- La(SeO3)Cl (space group Pnma, #62): ML-HSE06 predicted minimum direct band gap 6.06 eV
- Ba7Br2F12 (space group P-6), at 300 K: ML-r²SCAN median mean free path (MFP) of heat-conducting phonons 13.0 nm
- SnBFe2 (space group R-3m, #166): ML-r²SCAN transverse elastic wave velocity vt 2.81 km s⁻¹
- Cu2SeS3 (space group P21): ML-r²SCAN+rVV10 imaginary part of the interband dielectric function at 1 eV 9.4
- Ge6H4BrHgNO2 (space group C2/c, #15): ML-r²SCAN+rVV10 K 16 GPa
- TiSnGa (space group P3m1): ML-r²SCAN density of states at the Fermi level 0.514 per eV per atom
- Sc3Fe2As4Se3 (space group Pm): ML-r²SCAN dip position in the reflection spectrum 526 nm
- Y2AgMo6 (space group R-3, #148): ML-r²SCAN imaginary part of the interband dielectric function at 1.5 eV 37.9
- RuPdTeO6 (space group P-31c, #163), at 300 K: ML-r²SCAN+U heat-capacity-weighted anharmonic linewidth-to-frequency ratio in percent 0.99
- Ce10Pu5Sb6Te10As4 (space group P2_1/m, #11): ML-r²SCAN product of resistivity and electron mean free path along the least favourable axis 286 ×10⁻¹⁶ Ω m²
- SrP2Se6 (space group C2/c, #15): ML-r²SCAN shifted to the HSE06 gap maximum theoretical PV efficiency for a 0.5-micrometer-thick absorber (direct absorption only) 14.2 %
- CrSbO4(ORb)2 (space group P-1, #2): ML-r²SCAN shifted to the HSE06 gap birefringence Δn at long wavelengths 0.077